Values estimated by a neural network for materials that may not exist (not first-principles results).

Formula  Space group  System  Theory  Remark  Formation energy with the Fermi level at midgap [eV]
ZnGa2GeAs4  I-4, #82  vanadium substitutional on Zn, growth conditions most conducive to defect formation  ML-r2SCAN+rVV10 with HSE06 band edges  further charges may be stable  1.34
AgCd2InS4  I-42m, #121  Sc_In defect, growth conditions most conducive to defect formation  ML-r2SCAN+rVV10 with HSE06 band edges  further charges may be stable  0.56